Properties predicted by machine learning for real and hypothetical materials.

Calculations on palladium indium sulfide (PdIn2S5) [C2/m, No. 12] with ML-r2SCAN, quasi-harmonic to first order yield a direction-averaged linear expansion coefficient αL(300 K) computed with the r2SCAN functional of 11.5 ppm/K.